Estimates, from a fitted model

ML-estimated band gap [eV]
Si$_{0.82}$W$_{0.18}$S$_{0.33}$Se$_{1.67}$ is 1.65
ErS0.8Se0.2I is 3.07
Ba3SeTe2 is 3.14
SrB$_5$HO$_9$ is 6.42
CsLuO$_2$ is 4.64
cubic In$_{0.04}$Al$_{0.96}$N [F$\bar{4}$3m] is 5.29
magnesium terbium silver sulfide MgTbAgS3 is 2.55
LiAl(SiSe$_3$)$_2$ is 3.11